Surrogate-model predictions

Calculations on the Pd(111)/SnO(001) (litharge structure) interface with estimated r2SCAN+rVV10 (remark: this method failed a lab check: a work of adhesion's change between two substrates) yield a separation work of 2.29 J m⁻². With estimated r2SCAN+rVV10, we obtain for the Ti(0001)/Ga2O3(0001) (corundum structure) interface (remark: this method failed a lab check: a work of adhesion's change between two substrates) a separation work of 3 J m⁻². With estimated r2SCAN+rVV10, we obtain for P4/nmm TaMoN(001) on Pnma PdGe(111) an ideal work of separation (W_sep) of 1.65 J m⁻². Calculations on I4/mmm NbPd3(001) on Fd-3m LaRu2(110) with estimated r2SCAN+rVV10 yield an ideal work of separation (W_sep) of 4.41 J m⁻². Calculations on a film of HoMg(110) on Nb2AlC(0001) with estimated r2SCAN+rVV10 yield an ideal work of separation (W_sep) of 3.18 J m⁻². Calculations on P4/mmm NbRu(111) on P4/mmm MnPt(110) with estimated r2SCAN+rVV10 yield an ideal work of separation (W_sep) of 4.08 J m⁻². With estimated r2SCAN+rVV10, we obtain for Fd-3m YNi2(100) on P63mc AlN(10-10) (remark: this method failed a lab check: work of separation) an ideal work of separation (W_sep) of 2.75 J m⁻². With estimated r2SCAN+rVV10, we obtain for Fm-3m Au(100) on I-4m2 KGa3(112) (remark: this method failed a lab check: work of separation) an ideal work of separation (W_sep) of 2.03 J m⁻². Calculations on a film of Ni2Si(100) on YNi2(110) with estimated r2SCAN+rVV10 yield an ideal work of separation (W_sep) of 4.24 J m⁻². Calculations on Fm-3m YH2(110) on P213 RuSi(100) with estimated r2SCAN+rVV10 (remark: this method failed a lab check: work of separation) yield an ideal work of separation (W_sep) of 2.38 J m⁻². With estimated r2SCAN+rVV10, we obtain for a film of Hf5Al3N(0001) on HfTe2(0001) an ideal work of separation (W_sep) of 1.33 J m⁻². With estimated r2SCAN+rVV10, we obtain for a film of VP(10-10) on ZnRh2O4(100) (remark: this method failed a lab check: work of separation) an ideal work of separation (W_sep) of 2.66 J m⁻². Calculations on a film of CuAu(001) on NiGe(101) with estimated r2SCAN+rVV10 yield an ideal work of separation (W_sep) of 3.12 J m⁻². With estimated r2SCAN+rVV10, we obtain for a film of hexagonal Co(0001) on LaRh(010) an ideal work of separation (W_sep) of 2.57 J m⁻². With estimated r2SCAN+rVV10, we obtain for a film of TiO(20-1) on KHoS2(10-14) (remark: this method failed a lab check: work of separation) an ideal work of separation (W_sep) of 1.23 J m⁻². Calculations on the Cd(0001)/NbB(111) (CrB structure) interface with estimated r2SCAN+rVV10 (remark: this method has passed no lab check, and failed one on pairs that react) yield a separation work of 2.1 J m⁻².